Learned estimates of DFT results

When Nd4GeIr [F-43m, cubic] is calculated with ML-r2SCAN, the ε_2^inter(0.75 eV) is 50.3.
When Cr4VMg [F-43m, cubic] is calculated with ML-r2SCAN, the ε_2^inter(0.75 eV) is 54.
We ran ML-r2SCAN on Sc2RuZn3 [R-3m] and found that its ε_2^inter(0.75 eV) is 32.9.
We ran ML-r2SCAN on InAgBa2 [P4/mmm, tetragonal] and found that its ε_2^inter(0.75 eV) is 35.9.
When LaN3 [C2/m] is calculated with ML-r2SCAN+rVV10, the ε_2^inter(0.75 eV) is 13.4.
When Al3CoTi2 [Cmmm, orthorhombic] is calculated with ML-r2SCAN, the ε_2^inter(0.75 eV) is 45.0.
We ran ML-r2SCAN on AgPd3Zr2 [P4mm, tetragonal] and found that its ε_2^inter(0.75 eV) is 18.5.
We ran ML-r2SCAN on Ga3ZnZr4 [Pmm2, orthorhombic] and found that its ε_2^inter(0.75 eV) is 30.6.
When InAsPd2Pt2Rh [P-4m2, tetragonal] is calculated with ML-r2SCAN, the ε_2^inter(0.75 eV) is 38.8.
We ran ML-r2SCAN on AgNb [Cmcm, orthorhombic] and found that its ε_2^inter(0.75 eV) is 52.
When Ag4Pd2Ca3 [C2/m, monoclinic] is calculated with ML-r2SCAN, the ε_2^inter(0.75 eV) is 32.8.
When Os7Er4Ge6 [Im-3m, cubic] is calculated with ML-r2SCAN, the ε_2^inter(0.75 eV) is 34.8.